Machine-learning estimates for known or invented materials (not simulated directly):

| compound | method | remark | result |
|---|---|---|---|
| interface of In$_{0.1875}$Al$_{0.5625}$Ga$_{0.25}$Sb with InAs$_{1-x}$Sb$_{x}$ (x = 0.25) on InP$_{0.5625}$Sb$_{0.4375}$(001) | ML-HSE06 + SOC | this method failed a lab check | conduction band offset (InAs$_{0.75}$Sb$_{0.25}$ relative to In$_{0.1875}$Al$_{0.5625}$Ga$_{0.25}$Sb) -1.32 eV |
| interface of InAs$_{1-x}$P$_{x}$ (x = 0.5625) with GaAs$_{1-x}$Sb$_{x}$ (x = 0.5) on InAs(001) | ML-HSE06 + SOC | this method failed a lab check | conduction band offset (GaAs$_{0.5}$Sb$_{0.5}$ relative to InAs$_{0.4375}$P$_{0.5625}$) 0.19 eV |
| interface of In$_{0.4375}$Al$_{0.5625}$P$_{0.1875}$Sb$_{0.8125}$ with AlSb on GaAs$_{0.1875}$Sb$_{0.8125}$(110) | ML-HSE06 + SOC | this method failed a lab check | conduction band offset (AlSb relative to In$_{0.4375}$Al$_{0.5625}$P$_{0.1875}$Sb$_{0.8125}$) 0.06 eV |
| interface of Ge$_{1-x}$Sn$_{x}$ (x = 0.0625) with In$_{0.1875}$Ga$_{0.8125}$As$_{0.8125}$P$_{0.1875}$ on ZnSe(001) | ML-HSE06 + SOC | this method failed a lab check | conduction band offset (In$_{0.1875}$Ga$_{0.8125}$As$_{0.8125}$P$_{0.1875}$ relative to Ge$_{0.9375}$Sn$_{0.0625}$) 0.00 eV |
| interface of In$_{x}$Al$_{1-x}$P (x = 0.3125) with GaAs$_{1-x}$P$_{x}$ (x = 0.625) on GaAs(110) | ML-HSE06 + SOC | this method failed a lab check | conduction band offset (GaAs$_{0.375}$P$_{0.625}$ relative to In$_{0.3125}$Al$_{0.6875}$P) 0.13 eV |
| interface of In$_{x}$Ga$_{1-x}$As (x = 0.375) with In$_{0.3125}$Ga$_{0.6875}$As$_{0.5}$P$_{0.5}$ on GaAs(110) | ML-HSE06 + SOC | this method failed a lab check | conduction band offset (In$_{0.3125}$Ga$_{0.6875}$As$_{0.5}$P$_{0.5}$ relative to In$_{0.375}$Ga$_{0.625}$As) 0.28 eV |
| interface of In$_{0.75}$Ga$_{0.25}$As$_{0.4375}$P$_{0.5625}$ with Al$_{0.8125}$Ga$_{0.1875}$As$_{0.6875}$Sb$_{0.3125}$ on GaAs(001) | ML-HSE06 + SOC | this method failed a lab check | conduction band offset (Al$_{0.8125}$Ga$_{0.1875}$As$_{0.6875}$Sb$_{0.3125}$ relative to In$_{0.75}$Ga$_{0.25}$As$_{0.4375}$P$_{0.5625}$) 0.44 eV |
| In0.625Ga0.375As0.25P0.75/GaSb on AlSb(001) | ML-HSE06 + SOC | this method failed a lab check | conduction band offset (GaSb relative to In$_{0.625}$Ga$_{0.375}$As$_{0.25}$P$_{0.75}$) 0.55 eV |
| interface of In$_{x}$Al$_{1-x}$P (x = 0.5625) with In$_{0.1875}$Ga$_{0.8125}$As$_{0.5625}$Sb$_{0.4375}$ on GaAs(001) | ML-HSE06 + SOC | this method failed a lab check | conduction band offset (In$_{0.1875}$Ga$_{0.8125}$As$_{0.5625}$Sb$_{0.4375}$ relative to In$_{0.5625}$Al$_{0.4375}$P) -0.17 eV |
| CdS0.25Se0.5625Te0.1875/MgS0.1875Se0.8125 on ZnTe(001) | ML-HSE06 + SOC | this method failed a lab check | conduction band offset (MgS$_{0.1875}$Se$_{0.8125}$ relative to CdS$_{0.25}$Se$_{0.5625}$Te$_{0.1875}$) 1.21 eV |
| interface of Si$_{0.375}$Ge$_{0.5}$Sn$_{0.125}$ with Ge on Si(001) | ML-HSE06 + SOC | this method failed a lab check | conduction band offset (Ge relative to Si$_{0.375}$Ge$_{0.5}$Sn$_{0.125}$) 0.24 eV |
| interface of ZnTe with InP on Zn$_{0.375}$Cd$_{0.625}$Se(001) | ML-HSE06 + SOC | this method failed a lab check | conduction band offset (InP relative to ZnTe) -1.14 eV |
| interface of In$_{0.5}$Al$_{0.0625}$Ga$_{0.4375}$As with Al$_{x}$Ga$_{1-x}$Sb (x = 0.0625) on InAs$_{0.625}$P$_{0.375}$(001) | ML-HSE06 + SOC | this method failed a lab check | conduction band offset (Al$_{0.0625}$Ga$_{0.9375}$Sb relative to In$_{0.5}$Al$_{0.0625}$Ga$_{0.4375}$As) 0.83 eV |
| interface of Al$_{x}$Ga$_{1-x}$As (x = 0.1875) with In$_{x}$Ga$_{1-x}$P (x = 0.125) on InAs(001) | ML-HSE06 + SOC | this method failed a lab check | conduction band offset (In$_{0.125}$Ga$_{0.875}$P relative to Al$_{0.1875}$Ga$_{0.8125}$As) 0.08 eV |
| In0.9375Ga0.0625As/AlSb on AlAs0.125Sb0.875(001) | ML-HSE06 + SOC | this method failed a lab check | conduction band offset (AlSb relative to In$_{0.9375}$Ga$_{0.0625}$As) 1.40 eV |
| interface of In$_{x}$Al$_{1-x}$N (x = 0.1875) with In$_{x}$Al$_{1-x}$N (x = 0.25) on GaN(0001) | ML-HSE06 + SOC | this method failed a lab check | conduction band offset (In$_{0.25}$Al$_{0.75}$N relative to In$_{0.1875}$Al$_{0.8125}$N) -0.26 eV |